ML estimates (not first-principles results)

compound & space group & theory & plasma frequency ω$_{p}$ [eV] \\
\hline
Au4 La1 Si2 & Cmmm & ML-DFT-r2SCAN & 5.57 \\